| compound | symmetry | method | result |
|---|---|---|---|
| monoclinic Sr2YNbSiO8 | P21, #4 | ML-r2SCANh | electronic permittivity 3.4 |
| Mg2ZnTeS2 | Cmc21 | ML-HSE06 hybrid DFT | electronic permittivity 4.7 |
| rhombohedral TiTlO3 | R3c, #161 | ML-r2SCAN+U and HSE06 | electronic permittivity 6.7 |
| cubic LaGaO3 | - | ML-r2SCAN meta-GGA | electronic permittivity by r2SCAN 4.8 |
| triclinic Si6Sb2P2H13 | P-1, #2 | ML-r2SCAN meta-GGA | electronic permittivity by r2SCAN 4.5 |
| NaAg5Zn3S6 | P31m | ML-r2SCAN meta-GGA | electronic permittivity 6.8 |
| trigonal CaZn5As4 | P-3m1, #164 | ML-r2SCAN and r2SCAN+rVV10 | electronic permittivity 13 |
| orthorhombic La4O4Se3 | Amm2, #38 | ML-HSE06 hybrid DFT | electronic permittivity 6.5 |
| Be4Al6O13 | I-43m | ML-r2SCAN meta-GGA | electronic permittivity by r2SCAN 2.7 |
| tetragonal YGa(PO4)2 | I-4m2, #119 | ML-r2SCAN meta-GGA | electronic permittivity by r2SCAN 3.2 |
| orthorhombic SrBeTe2 | Pmc21, #26 | ML-r2SCAN and r2SCAN+rVV10 | electronic permittivity 6.4 |
| triclinic FrInP2S7 | P1, #1 | ML-HSE06 hybrid DFT | electronic permittivity 4.4 |
| tetragonal HfZr2Ni4Bi2Sb2 | I-42m, #121 | ML-HSEsol | electronic permittivity 18 |
| triclinic ordered Na0.5Li0.5CrF4 | P-1, #2 | ML-HSE06 hybrid DFT | electronic permittivity 2.2 |
| monoclinic ordered Cd0.5Zn0.5Te0.25Se0.75 | C2, #5 | ML-r2SCAN meta-GGA | electronic permittivity by r2SCAN 6.9 |
| orthorhombic Cs3AuSn4 | Pmmn, #59 | ML-r2SCAN meta-GGA | electronic permittivity by r2SCAN 9 |
| trigonal Ag6Mo2O7ClF3 | P3m1, #156 | ML-r2SCAN meta-GGA | electronic permittivity 4.5 |
| tetragonal PdF2 | P42/mnm, #136 | ML-HSE06 hybrid DFT | electronic permittivity 3.3 |
| tetragonal Mn14Zn2Cd21Sn3Te40 | I-4m2, #119 | ML-HSE06 hybrid DFT | electronic permittivity 7.7 |
| tetragonal In2GeS | I-42d, #122 | ML-r2SCANh | electronic permittivity 11 |
| Zn3BeS4 | I-42m | ML-r2SCAN and r2SCAN+rVV10 | electronic permittivity 5.3 |
| monoclinic GeCoO3 | P21/c, #14 | ML-HSE06 hybrid DFT | electronic permittivity 3.7 |
| tetragonal K3Y3Ge3Te8S4 | P-4, #81 | ML-r2SCAN meta-GGA | electronic permittivity 6.7 |
| CuAlTe2 | Pmc21 | ML-r2SCAN meta-GGA | electronic permittivity by r2SCAN 8 |
| monoclinic Li(H2SO3)(HSO3) | Pc, #7 | ML-HSE06 hybrid DFT | electronic permittivity 2.4 |
| tetragonal Ta2VRh3O12 | P-4m2, #115 | ML-r2SCAN meta-GGA | electronic permittivity by r2SCAN 10 |
| tetragonal AgScSiSe4 | I-4, #82 | ML-r2SCAN meta-GGA | electronic permittivity by r2SCAN 6.2 |
| rhombohedral ordered Ge0.25Sn0.75Se | R3, #146 | ML-r2SCANh | electronic permittivity 12 |
| orthorhombic GeAsS4 | Pnma, #62 | ML-r2SCAN meta-GGA | electronic permittivity by r2SCAN 5.4 |
| trigonal Mg2Al2CoC3N8 | P-3m1, #164 | ML-HSE06 hybrid DFT | electronic permittivity 4.0 |
| tetragonal BaLa2BeS5 | I4/mcm, #140 | ML-r2SCAN and HSE06 | electronic permittivity 5.9 |
| triclinic FeAs4O11 | P-1, #2 | ML-r2SCAN+U and HSE06 | electronic permittivity 3.6 |